Estimated by a model fitted to DFT

litharge-type SnO, gallium atom occupying a tin site paired with a sulfur atom occupying an oxygen site | ML-estimated HSE06 | complex binding energy with E_F at the conduction band's bottom 0.21 eV
zinc-blende SiGe [F-43m], Zn-on-Si substitution immediately neighbouring a single Al atom replacing Si, an ordered alloy | ML-predicted HSE06 (remark: shallow levels aren't counted) | CBM-referenced depth of ε(-2/-3) 0.35 eV
GaN [P63mc], interstitial ruthenium diffusion, wurtzite, charge +1 | ML-predicted r2SCAN | activation energy for migration 1.34 eV
m-HfO2, first-neighbour pair formed by an extra Li atom between lattice sites and the C-on-Hf substitution | estimated HSE06 (remark: shallow levels aren't counted) | transition level above valence band (+4/+3) 0.07 eV
hexagonal La2O3, nearest-neighbor pair of a S_O substitution and a nitrogen atom occupying an oxygen site | surrogate HSE06 | binding energy with pair and constituents neutral 0.32 eV
4H-SiC, complex of an As atom occupying a Si site and a Ni atom at an interstitial site | ML-HSE06 | binding energy (positive if they attract) (As_Si(+1) + Ni_i(+1) → As_Si–Ni_i(+2)) -0.53 eV
LaAlO3 [R-3c], interstitial Zr atom, q = +4, rhombohedral | estimated HSE06 | rate-limiting migration barrier 2.9 eV
rutile TiO2, interstitial Ta in charge state +3 | ML-predicted r2SCAN | kinetic barrier to long-range diffusion 1.75 eV